Estimated by a model fitted to DFT

[ML-predicted HSE06] beta-Ga2O3 [C2/m], Cu-on-Ga substitution immediately neighbouring a single N atom replacing O: E_B (neutral) = 0.99 eV
[estimated HSE06] polar orthorhombic HfO2, nearest-neighbor pair of interstitial lithium and barium on the hafnium site: binding energy (positive if they attract) (between neutral defects) = 4.55 eV
[ML-HSE06] θ-Al2O3, Ba replacing an Al atom next to Fe in place of one Al atom: binding energy associated with Ba_Al(+1) + Fe_Al(+1) → Ba_Al–Fe_Al(+2) = 0.14 eV
[estimated HSE06] wurtzite GaN [P63mc], hafnium atom occupying a gallium site paired with a fluorine interstitial: complex binding energy for total charge 0 = 1.03 eV
[ML-predicted HSE06] 4H-SiC, vacancy on the Si sublattice and the Cd_C substitutional defect side by side: complex binding energy for total charge +1 = 5.06 eV
[ML-estimated HSE06] m-ZrO2, complex of C replacing an O atom and In replacing a Zr atom: charge-conserving binding energy for C_O(+6) + In_Zr(-1) → C_O–In_Zr(+5) = 1.72 eV
[surrogate HSE06] diamond cubic Si [Fd-3m], Sb_Si-Zn_Si pair: E_B (neutral) = 1.69 eV